| Crystal | Space group | Functional | ΔH_f [eV/atom] |
|---|---|---|---|
| tetragonal Mg2RhCu4 | I4/mmm | ML-r²SCAN | -0.13 |
| monoclinic MgZn2BeTe4 | Pc | ML-r²SCAN | -0.64 |